These calculated values have been blurred a little, so none is exact

{"formula": "cubic Y2O3", "sg": "Ia-3", "case": "substitutional F on the O sublattice", "xc": "approximate HSE06", "thermodynamic charge transition level (+1/-1) from the valence band [eV]": 4.93}
{"formula": "2H-WS2", "sg": "P63/mmc", "case": "substitutional Re on the W site directly beside Cl substituting for S", "xc": "approximate HSE06", "transition level above valence band (+1/0) [eV]": 0.82}
{"formula": "rutile GeO2", "sg": "P42/mnm", "case": "substitutional Ga on the Ge sublattice", "xc": "approximate HSE06", "0/-1 ionization level above the VBM [eV]": 0.33}
{"formula": "beta-Ga2O3", "sg": "C2/m", "case": "Be_Ga-Cl_O complex", "xc": "approximate HSE06", "location of ε(+1/0) above the valence band edge [eV]": 0.71}
{"formula": "θ-Al2O3", "case": "nearest-neighbour configuration of one Mg atom in place of a host Al atom and the Mg-on-Al substitution", "xc": "approximate HSE06", "transition level above valence band (-1/-2) [eV]": 0.78}
{"formula": "α-quartz SiO2", "sg": "P3221", "case": "F atom occupying an O site paired with a Mg_Si substitution", "xc": "approximate HSE06", "transition level above valence band (0/-1) [eV]": 1.93}
{"formula": "Hf0.5Zr0.5O2 in hafnia's polar orthorhombic form, with Hf and Zr in alternate (001) planes", "case": "complex of La on the Zr site and Si at a Hf site", "xc": "approximate HSE06", "remark": "the host may rearrange around La_Zr–Si_Hf(+1); the host may rearrange around La_Zr–Si_Hf(+2)", "(+2/+1) level measured from the valence band maximum [eV]": -0.06}
{"formula": "diamond cubic Si", "sg": "Fd-3m", "case": "V_Si vacancy", "xc": "approximate HSE06", "thermodynamic +1/0 level above the valence band [eV]": 0.67}